# Learned estimates of DFT results for materials that may not exist (not first-principles results)

At the ML-DFT-r2SCAN level, Ag4 Ga1 Sn1 [C2/m, monoclinic] shows a formation energy of 0.06 eV/atom.
According to ML-r²SCAN+rVV10, In1 Mg2 Si2 [I4/mmm, tetragonal] has a formation energy of 0.05 eV/atom.